Machine-learning estimates, not calculations

ML-predicted HSE06 predicts that K on Si's site next to interstitial C in 4H-SiC has a binding energy (Fermi level at mid-gap) of 3.22 eV. estimated HSE06 predicts that the 1NN complex of La substituting for Si with one P atom in place of a host Si atom in silicon has a binding energy (positive if they attract) (Fermi level at mid-gap) of 1.05 eV. estimated HSE06 gives N on O's site next to interstitial Be in m-ZrO2 a charge-conserving binding energy for N_O(-1) + Be_i(0) → N_O–Be_i(-1) of 0.29 eV. ML-predicted HSE06 gives a vacancy on the P site beside a F atom occupying a P site in zinc-blende InP a neutral complex dissociation energy of 1.04 eV. surrogate HSE06 predicts that one Be atom in place of a host La atom directly beside a single In atom replacing La in A-type La2O3 has a reaction energy gain for Be_La(+2) + In_La(0) → Be_La–In_La(+2) of 0.48 eV. estimated HSE06 predicts that the Sn-on-Ga substitution directly beside N at a site normally held by O in β-Ga2O3 has a binding energy (positive if they attract) (Fermi level at the host's own trapped hole's level) of -2.04 eV. estimated HSE06 gives carbon substituting for germanium next to a chlorine atom at an interstitial site in diamond-cubic Ge a binding energy (positive if they attract) (C_Ge(0) + Cl_i(+1) → C_Ge–Cl_i(+1)) of 0.5 eV. ML-estimated HSE06 predicts that the first-neighbour pair formed by a single Li atom replacing B and the Si_B substitutional defect in h-BN (P63/mmc) has a complex binding energy with E_F at the valence band's top of 0.42 eV. ML-predicted HSE06 predicts that the nearest-neighbour pair of P occupying one Zn site and the Al_Zn substitutional defect in InGaZnO4 (P2/m) (an ordered alloy) has a binding energy, neutral complex from neutral partners of -0.23 eV. ML-estimated HSE06 predicts that a Cu atom occupying a C site next to substitutional Ge on the C sublattice in diamond (C) has an energy lowering upon pairing, Cu_C(-1) + Ge_C(0) → Cu_C–Ge_C(-1) of 1.66 eV. ML-predicted HSE06 predicts that the Mn_Ga-Co_i complex in wurtzite GaN has a binding energy for Mn_Ga(0) + Co_i(+1) → Mn_Ga–Co_i(+1) of 1.23 eV. surrogate HSE06 predicts that the B_Si-C_i pair in α-quartz SiO2 has a fixed-charge binding energy for B_Si(-1) + C_i(0) → B_Si–C_i(-1) of 1.03 eV.